Estimated by a model fitted to DFT

Crystal	Method	Remark	Work of separation [J/m2]
hexagonal CuS(0001) grown on rhombohedral Bi2GeTe4(0001)	surrogate r2SCAN+rVV10	this method failed a lab check: work of separation	0.59
orthorhombic IrGe(101) grown on cubic ZrRu(110)	surrogate r2SCAN+rVV10	-	4.1
hexagonal YB2(11-20) grown on cubic Cu3TaS4(110)	surrogate r2SCAN+rVV10	this method failed a lab check: work of separation	1.97
cubic ZrOS(110) grown on cubic Ca3SnO(110)	surrogate r2SCAN+rVV10	-	1.17
cubic PtAl(111) grown on body-centered cubic K(110)	surrogate r2SCAN+rVV10	-	1.46
P6/mmm YSi2(10-10) on Pm-3m SmRh(110)	surrogate r2SCAN+rVV10	-	2.68
cubic BAs(111)B grown on cubic BeS(111)A	surrogate r2SCAN+rVV10	-	2.72
monoclinic Ni3Sn4(001) grown on cubic ZnTe(100)	surrogate r2SCAN+rVV10	this method failed a lab check: work of separation	0.93
B2 YbIn(111) grown on cubic TaN(100)	surrogate r2SCAN+rVV10	-	1.76
rhombohedral PdCoO2(0001) grown on orthorhombic Ag2SO4(001)	surrogate r2SCAN+rVV10	this method failed a lab check: work of separation	1.93
cubic CoO(100) grown on cubic SiC2N4(100)	surrogate r2SCAN+rVV10	-	1.24
rhombohedral LaCuO2(01-12) grown on orthorhombic Sr3Sn2O7(100)	surrogate r2SCAN+rVV10	-	0.83